Estimated by a model fitted to DFT

1. β-Ga2O3 (C2/m), C in place of one O atom next to an extra, interstitial Mn atom: estimated HSE06 (remark: shallow levels aren't counted) transition level above valence band (+6/+5) 1.52 eV
2. 4H-SiC, Cl substituting for Si paired with an O_i interstitial: surrogate HSE06 (remark: shallow levels aren't counted) +1/0 charge-state transition energy above the VBM 2.26 eV
3. quartz (SiO2) (P3221), nearest-neighbour pair of Te substituting for O and a single Na atom replacing Si: ML-estimated HSE06 (remark: shallow levels aren't counted) ε(+2/+1) above the valence band maximum 1.56 eV
4. rock-salt MgO, single Fe interstitial in the first coordination shell of a single Zn atom replacing Mg: surrogate HSE06 (remark: shallow levels aren't counted) ε(+1/0) referenced to the valence band edge 4.76 eV
5. sapphire (Al2O3), Hf_Al-C_i complex: estimated HSE06 (remark: shallow levels aren't counted) transition level above valence band (-1/-2) 7.5 eV
6. InGaZnO4 (P2/m), B on In's site next to N on O's site, an ordered alloy: ML-HSE06 (remark: shallow levels aren't counted) transition level above valence band (+5/+4) 0.57 eV
7. zinc-blende GaAs, O on As's site next to interstitial Li: ML-estimated HSE06 (remark: shallow levels aren't counted) transition level above valence band (+2/0) 0.46 eV
8. Hf0.5Zr0.5O2 in hafnia's polar orthorhombic form, with Hf and Zr in alternate (001) planes, nearest-neighbour pair of the La-on-Zr substitution and Be at a site normally held by Hf: ML-estimated HSE06 (remark: shallow levels aren't counted) location of ε(+1/0) above the valence band edge 0.79 eV